amorphous Ga0.56B0.44O0.947N0.368
functional: ML-r²SCAN+rVV10
remark: a learned potential made the glass
Young's modulus: 98 GPa

YV8Ag6Au3S22 (R-3), (11-26) surface
functional: ML-r²SCAN+rVV10
ionization potential: 5.43 eV

amorphous (SiO2)0.5(SrO)0.27(HfO2)0.23
functional: ML-r²SCAN
remark: a learned potential made the glass
low-frequency dielectric constant: 9.2

Al9Cr7Cu15 (R3m)
functional: ML-r²SCAN
modulus of elasticity in shear: 58 GPa

Ge(100) covered by VIr
functional: ML-r²SCAN with HSE06 band edges
remark: this method failed a lab check
n-type SBH: 0.57 eV

ZrO2(100) (polar orthorhombic hafnia type) with a Be(0001) overlayer
functional: ML-r²SCAN+rVV10
remark: this method failed a lab check
interface separation energy: 1.28 J/m2

monoclinic BiFeCl4 (No. 12)
functional: ML-HSE
estimated bandgap: 1.99 eV

Ca-ended orthorhombic perovskite-structured CaTiO3(010) with a Pt(111) overlayer
functional: ML-r²SCAN+rVV10
remark: this method failed a lab check
interface separation energy: 1.17 J/m2

triclinic GeTeSe4 (No. 1), neutral selenium vacancy, Se-rich
functional: ML-r²SCAN+rVV10
formation energy: 0.83 eV

CeAgSe2 (P21/c)
functional: ML-r²SCAN
formation enthalpy: -1.45 eV/atom

spinel-structured MgGa2O4(001) with a Re(0001) overlayer
functional: ML-r²SCAN+rVV10 with HSE06 band edges
n-type SBH: 1.51 eV

rhombohedral AlF3 (No. 167), oxygen atom occupying a fluorine lattice site
functional: ML-DD-RSH-CAM
remark: further charges may be stable
(0/-1) defect level above the top of the valence band: 8.01 eV

GeO2(110) (rutile type) with a Nb(110) overlayer
functional: ML-r²SCAN+rVV10 with HSE06 band edges
n-type SBH: 0.49 eV

P63/mmc Zr2InN(0001) on Pnma Sr2Ge(001)
functional: ML-r²SCAN+rVV10
remark: this method failed a lab check
work of separation per unit area: 1.77 J/m2

trigonal HgS (No. 154), nitrogen atom occupying a sulfur lattice site, in the growth that favours it most
functional: ML-r²SCAN+rVV10 with HSE06 band edges
remark: further charges may be stable
defect formation enthalpy with the Fermi energy at midgap: 3.79 eV

monolayer WS2 on Ir(100)
functional: ML-r²SCAN+rVV10 with HSE06 band edges
remark: this method failed a lab check
n-type SBH: 0.94 eV

amorphous (ZrO2)0.636(Al2O3)0.136(SiO2)0.227
functional: ML-r²SCAN+rVV10
remark: a learned potential made the glass
formation energy relative to the pure elements: -3.40 eV/atom

monoclinic TeO3 (No. 12), chlorine atom occupying an oxygen lattice site, in the growth that favours it most
functional: ML-r²SCAN with HSE06 band edges
remark: further charges may be stable
defect formation enthalpy with the Fermi energy at midgap: 1.43 eV

cubic Cs2O (No. 224)
functional: ML-r²SCAN
valence-band hole effective mass: 2.11 m_e

orthorhombic NaNbO3 (No. 33)
functional: ML-r²SCAN
remark: without LO-TO splitting
highest-frequency Γ mode without LO–TO splitting: 935 cm⁻¹

tetragonal Mn4ZnSnGe (No. 99)
functional: ML-r²SCAN
formation enthalpy: -0.08 eV/atom

hexagonal Mg2Sc2O3 (No. 191)
functional: ML-r²SCAN
estimated bandgap: 0.00 eV

trigonal AgCuZnF6 (No. 163), (0001) face
functional: ML-r²SCAN
surface energy σ: 0.38 J/m2

triclinic FrMg12CuTe9S4 (No. 1)
functional: ML-r²SCAN
average LTC at 300 K excluding isotope scattering, from r2SCAN Boltzmann transport calculations: 1.29 W m-1 K-1

Pu2C3-type Y2C3(100) deposited on cubic BaSnO3(100)
functional: ML-r²SCAN+rVV10 with HSE06 band edges
remark: this method failed a lab check
n-type SBH: -0.81 eV

triclinic BaNaCaMg2AgF10 (No. 1)
functional: ML-r²SCAN
electron band mass: 0.62 m_e

amorphous Y44Ge27Se29
functional: ML-r²SCAN+rVV10
remark: a learned potential made the glass
formation energy relative to the pure elements: -1.25 eV/atom

LiCrS2 (P63mc), (10-10) surface, from the bulk band edges
functional: ML-HSE
ionization potential: 6.47 eV

Si(110) covered by NiB, with Cl segregated at the interface
functional: ML-r²SCAN
interfacial energy σ: 0.43 J/m2

tetragonal Ba2ZrO4(001) on top of cubic BP(110)
functional: ML-r²SCAN+rVV10
remark: this method failed a lab check
work of separation per unit area: 0.35 J/m2

hexagonal Cs2KRa2MgP3 (No. 194), at 300 K
functional: ML-r²SCAN
κ_lat without phonon-isotope scattering: 0.85 W m-1 K-1

Ru(PoO3)2 (P21/c), at 300 K
functional: ML-r²SCAN
κ_lat without phonon-isotope scattering: 3.8 W m-1 K-1